## orthorhombic CaZrO3 (010) covered by orthorhombic Au2O3 (110)
ML-r2SCAN+rVV10 with HSE06 band edges results
valence offset (film less substrate): 0.6 eV

## La4U2Zn10Cu3Pd4 (P-3m1)
ML-r2SCAN results
bulk modulus: 84 GPa

## CuTi2N3 (R-3m), (01-18) surface
ML-r2SCAN results
surface energy: 1.2 J/m2

## Sc3Ge2SbTe8 (Cm)
ML-r2SCAN+rVV10 results
remark: without LO-TO splitting
highest zone-center phonon frequency: 239 cm-1

## Rb2In2Bi2I (Immm), (015) surface
ML-r2SCAN+rVV10 results
work function: 3.4 eV

## cubic NaBr (100) covered by C54 RuAl2 (001)
ML-r2SCAN+rVV10 with HSE06 band edges results
valence offset (film less substrate): 3.8 eV

## Ba3SnRu2O11 (R-3m)
ML-r2SCAN results
estimated band gap: 0.0 eV

## BaTiIrO6 (P312)
ML-r2SCAN results
hole mass: 5 m_e